Machine-learning estimates, not calculations

## 3C-silicon carbide [F-43m, no. 216], vacancy-mediated vanadium diffusion on the Si sublattice, q=-2
estimated DFT-r2SCAN results
migration barrier: 3.76 eV

## germanium (Ge), complex formed by a substitutional Sb impurity and a substitutional Nb impurity
estimated DFT-HSE06 results
binding energy of the complex (> 0 is attractive) for EF at midgap: -0.03 eV

## rock-salt zirconium nitride [Fm-3m, no. 225], migration of the As_N–V_N pair
ML-estimated DFT-r2SCAN results
migration barrier: 3.87 eV

## quartz (silica) [P3_221, no. 154], complex formed by the O self-interstitial and a Na substitutional on Si
estimated DFT-HSE06 results
binding energy of the complex (> 0 is attractive) for EF at the CBM: -4.64 eV

## aluminum nitride (AlN), complex formed by a Zn substitutional on Al and an Y substitutional on Al
ML-estimated DFT-HSE06 results
binding energy of the complex (> 0 is attractive) for Y_Al^0 + Zn_Al^0 → (Y_Al–Zn_Al)^0: 0.16 eV

## sinoite (disilicon dinitride oxide), complex formed by a Fe substitutional on Si and a Ba substitutional on Si
estimated DFT-HSE06 results
binding energy of the complex (> 0 is attractive) for Ba_Si^0 + Fe_Si^0 → (Ba_Si–Fe_Si)^0: 1.2 eV

## fluorite calcium fluoride, complex formed by the Li interstitial and a C substitutional on Ca
ML-DFT-HSE06 results
remark: shallow levels aren't counted
transition level (3+/4+) above Ev: 0.32 eV

## beta-Ga2O3 [C2/m], Li on Ga's site next to interstitial K
surrogate DFT-HSE06 results
remark: shallow levels aren't counted
donor level (0/+) above Ev: 1.07 eV

## h-BN [P63/mmc], C on B's site next to Zr on B's site
estimated DFT-HSE06 results
remark: shallow levels aren't counted
acceptor level (-/0) above Ev: 4.55 eV

## zirconium silicate (ZrSiO4) [I4_1/amd, no. 141], complex formed by the Cl interstitial and a La substitutional on Zr
ML-DFT-HSE06 results
remark: shallow levels aren't counted
double donor level (+/2+) above Ev: 0.1 eV

## La2O3 [P-3m1], Br migration by the vacancy mechanism, hexagonal, on O's site, paired with a vacancy of O, charge -1
ML-estimated DFT-r2SCAN results
migration barrier: 2.98 eV

## monoclinic zirconia [P2_1/c, no. 14], Zn_i diffusion, q=0
ML-estimated DFT-HSE06 results
migration barrier: 2.22 eV